Machine-learning estimates, not calculations

Task: estimate the estimated r2SCAN+rVV10 result for CoPt (001) on InP (100) (remark: this method failed a lab check: work of separation).
Answer: work of separation 3.4 J m⁻²

Q: What does estimated r2SCAN+rVV10 give for a Zn (0001)/PdSi (011) stack (remark: this method has passed no lab check, and failed one on pairs that react)?
A: The work of separation is 1.7 J m⁻².

Task: estimate the estimated r2SCAN+rVV10 result for TiAl (110) on MnGa (001).
Answer: work of separation 4.2 J m⁻²

Q: What does estimated r2SCAN+rVV10 give for HfTe2 (0001) on SrF2 (111) (remark: this method failed a lab check: work of separation)?
A: The work of separation is 0.3 J m⁻².

Task: estimate the estimated r2SCAN+rVV10 result for Al (111) on cubic ZnS (110) (remark: this method failed a lab check: work of separation).
Answer: work of separation 0.5 J m⁻²

Task: estimate the estimated r2SCAN+rVV10 result for Ta3S2 (010) on LaTe (100).
Answer: work of separation 1.2 J m⁻²

Q: What does estimated r2SCAN+rVV10 give for NbAs (103) on ZrTe5 (010)?
A: The work of separation is 0.5 J m⁻².

Task: estimate the estimated r2SCAN+rVV10 result for Cmcm CrB(010) on R-3c InF3(11-20) (remark: this method failed a lab check: work of separation).
Answer: work of separation 1.8 J m⁻²

Q: What does estimated r2SCAN+rVV10 give for VB (010) on BaNiO3 (11-20) (remark: this method failed a lab check: work of separation)?
A: The work of separation is 3.3 J m⁻².

Task: estimate the estimated r2SCAN+rVV10 result for Yb (111) on GaP (110) (remark: this method failed a lab check: work of separation).
Answer: work of separation 1.7 J m⁻²

Q: What does estimated r2SCAN+rVV10 give for P63/mmc Zr(0001) on I-4 ZnIn2Se4(001) (remark: this method failed a lab check: work of separation)?
A: The work of separation is 3 J m⁻².

Q: What does estimated r2SCAN+rVV10 give for Bi (0001) on Sr2NI (0001) (remark: this method failed a lab check: work of separation)?
A: The work of separation is 0.2 J m⁻².

Task: estimate the estimated r2SCAN+rVV10 result for Im-3m Nb(100) on P4/mmm FePd(001).
Answer: work of separation 5.1 J m⁻²

Task: estimate the estimated r2SCAN+rVV10 result for a Ce (111)/ZnGa2O4 (001) stack (remark: this method failed a lab check: a work of adhesion's change between two substrates).
Answer: work of separation 2.1 J m⁻²

Q: What does estimated r2SCAN+rVV10 give for FeNi3 (111) on V2AlC (0001)?
A: The work of separation is 5.5 J m⁻².

Q: What does estimated r2SCAN+rVV10 give for Pb (100) on Cu (111)?
A: The work of separation is 1.8 J m⁻².